Formula; Symmetry; Method; min. plasma freq. [eV]
MgNiAu2; Cmcm; ML-DFT (r2SCAN); 4.48